Properties predicted by machine learning for materials that may not exist:

Crystal  Space group  Theory  Energy separation between the two highest valence bands [eV]
Li₆H₃₄B₂₀N₂Se₂  P-1, #2  ML-r²SCAN+rVV10  0.041
Nd₃AsO₇  Cmcm, #63  ML-r2SCAN meta-GGA  0.017
Ba2AsAt  R-3m  ML-r²SCAN+rVV10  0.003
Rb₂Hg(CO₃)₂  C2/m, #12  ML-r2SCAN meta-GGA  0.317
C₁₁H₁₁NO₂  P2₁/m, #11  ML-r²SCAN+rVV10  0.004
LaS2  Cc  ML-r2SCAN meta-GGA  0.101
RaCa3Pb4S8  P-1  ML-r²SCAN+rVV10  0.166
La₂PtO₄  Cmce, #64  ML-r2SCAN meta-GGA  0.025
Li₂PbPtSe₂S₂  C2, #5  ML-r2SCAN meta-GGA  0.428
SrAcO₂F  Cmcm, #63  ML-r2SCAN meta-GGA  0.158
Nd₂O₂(TeO₃)  Aem2, #39  ML-r²SCAN+rVV10  0.055
KHgAs₃O₉  P2₁2₁2₁, #19  ML-r2SCAN meta-GGA  0.000
Zn3WO6  Cc  ML-r2SCAN meta-GGA  0.021
LaCuOS  Pmm2, #25  ML-r²SCAN+rVV10  0.013
Fr2Ra2Hg2BiSb  C2/m  ML-r2SCAN meta-GGA  0.243
GdBS₂  R3m, #160  ML-r²SCAN+rVV10  1.031